Estimates from a network trained on simulations for materials that may not exist

| compound | symmetry | theory | CBM effective mass [m_0] |
|---|---|---|---|
| monoclinic Ca2TiMoO6 | #14 | ML-r²SCAN+U | 1.19 |
| triclinic Ag10Hf4O13 | #2 | ML-DFT-r2SCAN | 0.69 |
| monoclinic Sr8Ti4Ag3Mo7O40 | #4 | ML-HSE06 with spin-orbit coupling where it matters, over all directions | 2.8 |
| trigonal KBa2SrGdO5 | #164 | ML-DFT-r2SCAN | 0.71 |